Estimated by a model fitted to DFT

Crystal & Functional & Remark & Work per unit area to separate the interface into two free surfaces [J/m2] \\
\hline
P-6m2 WC(10-10) on F-43m ZnTe(100) & surrogate r²SCAN+rVV10 & this method failed a lab check: work of separation & 0.82 \\
P-62m Pt2Ge (10-11) on Pm-3m Ca3SnO (110) & surrogate r²SCAN+rVV10 & this method failed a lab check: work of separation & 2.49 \\
Cmcm ScSi (001) on P6/mmm SrAg5 (11-21) & surrogate r²SCAN+rVV10 & - & 1.75 \\
P4132 Ta3Al2C(110) on Fm-3m Pt(110) & surrogate r²SCAN+rVV10 & - & 6.16 \\
Pm-3m MgPd(110) on P4/mcc NbTe4(100) & surrogate r²SCAN+rVV10 & - & 1.18 \\
P63/mmc Hf2S (0001) on P63/mmc Ti2AlN (0001) & surrogate r²SCAN+rVV10 & - & 4.01 \\
R32 Ni3Se2(01-12) on Pm-3m LaPd3(111) & surrogate r²SCAN+rVV10 & - & 1.54 \\
Fd-3m TiW (111) [bcc (111)] on F-43m CdTe (111)B & surrogate r²SCAN+rVV10 & this method failed a lab check: work of separation & 2.13 \\
Pm-3m ScPt3 (100) on I4/mmm Ba2PbO4 (110) & surrogate r²SCAN+rVV10 & this method failed a lab check: work of separation & 2.52 \\
Fd-3m YPt2 (100) on P63mc GaN (10-10) & surrogate r²SCAN+rVV10 & this method failed a lab check: work of separation & 2.97 \\
Pm-3m HoRh (110) on P63mc ZnO (10-10) & surrogate r²SCAN+rVV10 & this method failed a lab check: work of separation & 2.25 \\
I41/amd YSi2 (103) on P-6m2 ZrTe (11-20) & surrogate r²SCAN+rVV10 & - & 1.58 \\